Estimated by a model fitted to DFT

According to ML-estimated r²SCAN+rVV10, the antifluorite Na2Te(111)/cubic SnF3(100) interface has a work of separation of 0.46 J/m².